Calculated results with some random noise added

Crystal, Symmetry, Case, Functional, Remark, Result
silicon, -, nearest-neighbor pair of Zn in place of one Si atom and an In atom occupying a Si site, approximate HSE06, -, binding energy associated with In_Si(0) + Zn_Si(0) → In_Si–Zn_Si(0) 1.47 eV
alpha-quartz SiO2, P3221, C on O's site next to Ga on Si's site, approximate HSE06, C_O–Ga_Si can rearrange into a lower defect, charge-conserving binding energy for C_O(-1) + Ga_Si(-1) → C_O–Ga_Si(-2) -0.43 eV
monoclinic HfO2, P21/c, first-neighbour pair formed by Ba on the Hf sublattice and the Sr_Hf substitutional defect, approximate HSE06, the host may rearrange around Ba_Hf–Sr_Hf(0); the host may rearrange around Ba_Hf(0); the host may rearrange around Sr_Hf(0), pair binding energy at total charge 0 1.92 eV